# Properties predicted by machine learning for real and hypothetical materials (not simulated directly)

Calculations on Y<sub>2</sub>CoMgC (yttrium cobalt magnesium carbide) (P4/mmm) with ML-r2SCAN yield an elastic constant (C13) of 36 GPa.

Calculations on La2GaAl7 (P4mm) with ML-r2SCAN yield an elastic constant (C13) of 59 GPa.

With ML-r2SCAN, we obtain for Ba<sub>5</sub>Pd<sub>4</sub>Ag<sub>4</sub> intermetallic (I4/m) an elastic constant (C13) of 28 GPa.

With ML-r2SCAN+rVV10, we obtain for YScS<sub>3</sub> (yttrium scandium sulfide) (R3m) an elastic constant (C13) of 38 GPa.

With ML-r2SCAN, we obtain for CaTi4Pt5 (Imm2) an elastic constant (C13) of 107 GPa.

Calculations on Mg3RhCu2 (P-3m1) with ML-r2SCAN yield an elastic constant (C13) of 41 GPa.

Calculations on AgPmO2 (R-3m) with ML-r2SCAN yield an elastic constant (C13) of 77 GPa.

With ML-r2SCAN, we obtain for Ca<sub>2</sub>CuZn intermetallic (P2<sub>1</sub>/m) an elastic constant (C13) of 26 GPa.

Calculations on Cu4CrSe5 (P2/m) with ML-r2SCAN+rVV10 yield an elastic constant (C13) of 38 GPa.

Calculations on Dy<sub>3</sub>Ni<sub>12</sub>B<sub>2</sub>Sb<sub>6</sub> (C2/m) with ML-r2SCAN yield an elastic constant (C13) of 97 GPa.

With ML-r2SCAN+rVV10, we obtain for Ni<sub>2</sub>RhS<sub>6</sub> (nickel rhodium sulfide) (C2/m) an elastic constant (C13) of 38 GPa.

Calculations on MnPd3Si2 (P-3m1) with ML-r2SCAN yield an elastic constant (C13) of 110 GPa.

Calculations on Fe<sub>2</sub>CuNi<sub>9</sub> intermetallic (P4/mmm) with ML-r2SCAN yield an elastic constant (C13) of 168 GPa.

Calculations on La<sub>2</sub>I<sub>5</sub> (lanthanum iodide) (P2<sub>1</sub>/m) with ML-r2SCAN+rVV10 yield an elastic constant (C13) of 12 GPa.

With ML-r2SCAN, we obtain for BaCaCuGeSi<sub>2</sub> (Fmmm) an elastic constant (C13) of 30 GPa.

Calculations on H<sub>2</sub>Pt<sub>3</sub>NpSe<sub>6</sub> (Fmmm) with ML-r2SCAN+rVV10 yield an elastic constant (C13) of 34 GPa.

Calculations on ErCu4Al8 (I4/mmm) with ML-r2SCAN yield an elastic constant (C13) of 63 GPa.

Calculations on BaLi2SiSe4 (I222) with ML-r2SCAN+rVV10 yield an elastic constant (C13) of 23 GPa.

Calculations on Ba<sub>2</sub>Pt<sub>8</sub>P (barium platinum phosphide) (Amm2) with ML-r2SCAN yield an elastic constant (C13) of 111 GPa.

Calculations on Sc<sub>4</sub>CoNi intermetallic (C2/c) with ML-r2SCAN yield an elastic constant (C13) of 55 GPa.

With ML-r2SCAN, we obtain for ScCu<sub>2</sub> intermetallic (R-3) an elastic constant (C13) of 77 GPa.

Calculations on C12H10I2LuO4 (C2/c) with ML-r2SCAN+rVV10 yield an elastic constant (C13) of 10 GPa.

With ML-r2SCAN, we obtain for ZrHfFe<sub>2</sub>Ir<sub>2</sub>Al<sub>2</sub> (P-4m2) an elastic constant (C13) of 134 GPa.

With ML-r2SCAN, we obtain for LaTbPr intermetallic (Cmcm) an elastic constant (C13) of 21 GPa.